# ML estimates for possibly hypothetical materials (not calculations)

According to ML-r2SCAN meta-GGA, Th2H2SeS2 [P-1] has a high-frequency dielectric constant ε∞ (r2SCAN) of 7.12.